Machine-learning estimates, not calculations

KTaO₃(110) on a MgAl₂O₄(110) substrate by surrogate r2SCAN+rVV10 => work of separation 2.68 J/m²
Fm-3m Pt(100) on Pm-3m YB6(110) by surrogate r2SCAN+rVV10 => work of separation 4.35 J/m²
TeO₂(110) on an IrAs₃(110) substrate by surrogate r2SCAN+rVV10 => work of separation 1.14 J/m²
Sc(0001) deposited on TiSi₂(010) (C49 type) by surrogate r2SCAN+rVV10 (remark: this method has passed no lab check, and failed one on pairs that react) => work of separation 3.29 J/m²
Ti₂Se(100) on a Li₂AgSb(110) substrate by surrogate r2SCAN+rVV10 (remark: this method failed a lab check: work of separation) => work of separation 1.65 J/m²
Hf(0001) deposited on orthorhombic perovskite-type CaZrO₃(001) by surrogate r2SCAN+rVV10 (remark: this method failed a lab check: a work of adhesion's change between two substrates) => work of separation 2.3 J/m²
P63/mmc Mg(0001) on I-42d ZnSnP2(101) by surrogate r2SCAN+rVV10 (remark: this method failed a lab check: work of separation) => work of separation 1.29 J/m²
NiGe(001) on an AlNbO₄(001) substrate by surrogate r2SCAN+rVV10 (remark: this method failed a lab check: work of separation) => work of separation 0.57 J/m²
Pm-3m Pd3Sn(100) on F-43m InP(100) by surrogate r2SCAN+rVV10 (remark: this method failed a lab check: work of separation) => work of separation 3.16 J/m²
BaHBr(001) on a HgCdTe₂(001) [zincblende (100)] substrate by surrogate r2SCAN+rVV10 => work of separation 0.42 J/m²
Cmc21 Gd3GaO6(110) on Fd-3m Si(100) by surrogate r2SCAN+rVV10 => work of separation 1.3 J/m²
cubic GeTe(100) on a MgSe₂(100) substrate by surrogate r2SCAN+rVV10 => work of separation 0.36 J/m²
Os(0001) deposited on tugarinovite-type MoO₂(010) by surrogate r2SCAN+rVV10 (remark: this method has passed no lab check, and failed one on pairs that react) => work of separation 2.1 J/m²
P63/mmc Ti2GaC(0001) on P4/mbm RbAlF4(100) by surrogate r2SCAN+rVV10 (remark: this method failed a lab check: work of separation) => work of separation 1.01 J/m²
Ir(111) on an Ir₂P(100) substrate by surrogate r2SCAN+rVV10 => work of separation 5.26 J/m²
P6/mmm SrAg5(11-21) on Cmcm Ta3N5(110) by surrogate r2SCAN+rVV10 (remark: this method failed a lab check: work of separation) => work of separation 1.38 J/m²
PdGe(011) on a HfB₂(0001) substrate by surrogate r2SCAN+rVV10 => work of separation 3.75 J/m²
Pnma Ba3GeO(010) on R-3m CaCN2(01-12) by surrogate r2SCAN+rVV10 => work of separation 0.71 J/m²
BaPd(010) on a Bi₁₂SiO₂₀(100) substrate by surrogate r2SCAN+rVV10 (remark: this method failed a lab check: work of separation) => work of separation 1.28 J/m²
ZnGeAs₂(100) on a BaMoO₄(001) substrate by surrogate r2SCAN+rVV10 => work of separation 0.68 J/m²
Ir(111) deposited on orthorhombic perovskite-type LaGaO₃(120) by surrogate r2SCAN+rVV10 (remark: this method failed a lab check: a work of adhesion's change between two substrates) => work of separation 1.57 J/m²
Nb(111) on an YPd₃(110) substrate by surrogate r2SCAN+rVV10 => work of separation 4.22 J/m²
Co₂MnAl(111) on a K₂PdCl₆(111) substrate by surrogate r2SCAN+rVV10 (remark: this method failed a lab check: work of separation) => work of separation 2.09 J/m²
Li(110) deposited on TiSi-terminated Mn5Si3-type Ti₅Si₃(0001) by surrogate r2SCAN+rVV10 (remark: this method has passed no lab check, and failed one on pairs that react) => work of separation 1.79 J/m²